Neural-network predictions for materials that may not exist.

Task: estimate the ML-r2SCAN result for Y₂O₂Te [#62].
Answer: static dielectric constant 18

Q: What does ML-r2SCAN give for Tl(NH3)2Br [C2/c]?
A: The static dielectric constant is 8.